Surrogate-model predictions

Calculations on the tetragonal MgHfGa6(112) surface (No. 123) with ML-DFT-r2SCAN yield a work function of 4.2 eV.

With ML-DFT-r2SCAN, we obtain for the tetragonal BaCr2P2(103) surface (No. 139) a work function of 3.4 eV.